According to ML-r2SCAN+U, the (010) surface of LiNiPO4 [Pnma] has an ionization potential (IP) of 6.4 eV.
At the ML-r2SCAN+rVV10 level, the (0001) face of LiNdTe2 [R-3m] (remark: 4f levels left out) shows an ionization potential (IP) of 4.6 eV.
At the ML-r²SCAN level, the (001) face of NaMgVO4 [Cmcm] shows an ionization potential (IP) of 6.5 eV.
At the ML-r²SCAN level, the (211) face of Tl2Hg2ZnS4 [Pbcn] shows an ionization potential (IP) of 5.4 eV.
According to ML-r²SCAN, the (110) face of CuAlSiO4 [I-4] has an ionization potential (IP) of 5.4 eV.
According to ML-r2SCAN+rVV10, the (001) face of Si2H6Se [P4_32_12] has an ionization potential (IP) of 6.4 eV.
According to ML-r2SCAN+U+rVV10, the (0001) surface of Cu13Pu2I24 [P-3] has an ionization potential (IP) of 5.7 eV.
According to ML-r2SCAN+rVV10, the (010) face of NaCl (common salt) [Cmcm] has an ionization potential (IP) of 7.0 eV.
At the ML-r2SCAN+rVV10 level, the (01-12) face of CaSn2TeS2 [P-3m1] shows an ionization potential (IP) of 4.1 eV.
At the ML-r²SCAN level, the (210) surface of Li4Ga2GeSi9Se24 [P4/n] shows an ionization potential (IP) of 5.5 eV.
At the ML-r²SCAN level, the (111) face of Sr2C3 [Fdd2] shows an ionization potential (IP) of 2.3 eV.
At the ML-r2SCAN+rVV10 level, the (010) face of Ag2CaF4 [Pbam] shows an ionization potential (IP) of 6.5 eV.
At the ML-r²SCAN level, the (100) surface of BaSrLa2Y2O8 [P2/c] shows an ionization potential (IP) of 4.3 eV.
According to ML-r²SCAN, the (100) face of BeAl2O4 (beryllium aluminium oxide) [Pna2_1] has an ionization potential (IP) of 6.2 eV.
According to ML-r2SCAN+rVV10, the (11-20) face of Cd5SSe4 [P3m1] has an ionization potential (IP) of 6.0 eV.
According to ML-r²SCAN, the (010) surface of La3AlTe6 [Cmc21] has an ionization potential (IP) of 5.0 eV.
According to ML-r²SCAN, the (10-12) surface of Y2ScAg3PdO8 [P63mc] has an ionization potential (IP) of 4.8 eV.
According to ML-r²SCAN, the (110) surface of ZnInGeP3 [I-42d] has an ionization potential (IP) of 5.5 eV.
According to ML-r2SCAN+U, the (001) face of MgMnV4O12 [P-1] has an ionization potential (IP) of 6.5 eV.
According to ML-r2SCAN+U, the (001) surface of Rb2FeBr4 [P-1] has an ionization potential (IP) of 5.2 eV.
At the ML-r2SCAN+rVV10 level, the (110) face of HgZnS2 [Pmc2_1] shows an ionization potential (IP) of 6.0 eV.
According to ML-r2SCAN+rVV10, the (100) face of CsS [I4/mcm] has an ionization potential (IP) of 3.2 eV.
At the ML-r²SCAN level, the (31-1) surface of Ac2MgPdO6 [C2/m] shows an ionization potential (IP) of 5.7 eV.
According to ML-r²SCAN, the (20-1) face of LaEr3S6 [P2_1/m] (remark: 4f levels left out) has an ionization potential (IP) of 6.2 eV.
According to ML-r2SCAN+rVV10, the (11-1) face of NaBS2O8 [P2/c] has an ionization potential (IP) of 8.4 eV.
At the ML-r²SCAN level, the (110) face of C14H19NO3 [P2_1] shows an ionization potential (IP) of 5.5 eV.
At the ML-r²SCAN level, the (110) face of Li2Pa3Nb6B11O40 [I-4] shows an ionization potential (IP) of 7.7 eV.
According to ML-r²SCAN, the (0001) face of Li2MgSi [P6_3/mmc] has an ionization potential (IP) of 2.5 eV.
At the ML-r²SCAN level, the (010) surface of Na2SiO3 [Cmc21] shows an ionization potential (IP) of 4.7 eV.
At the ML-r²SCAN level, the (010) face of Ca2IrO4 [Cmmm] shows an ionization potential (IP) of 3.7 eV.
According to ML-r²SCAN, the (001) face of TlPaO4 [I4_1/a] has an ionization potential (IP) of 7.0 eV.
At the ML-r²SCAN level, the (21-34) face of Se3TaO6 [R-3] shows an ionization potential (IP) of 5.2 eV.